Estimated by a model fitted to DFT

estimated HSE06 predicts that Cl substituting for N paired with the N vacancy at nearest-neighbour distance in wurtzite AlN has a E_B (neutral) of 2.34 eV.
estimated HSE06 gives the O interstitial directly beside the Ga_i defect in beta-Ga2O3 (space group C2/m) a binding energy, neutral complex from neutral partners of 4.15 eV.
surrogate HSE06 gives N at an O site paired with Na in place of one Si atom in α-quartz SiO2 an energy gain upon N_O(0) + Na_Si(-1) → N_O–Na_Si(-1) of 2.8 eV.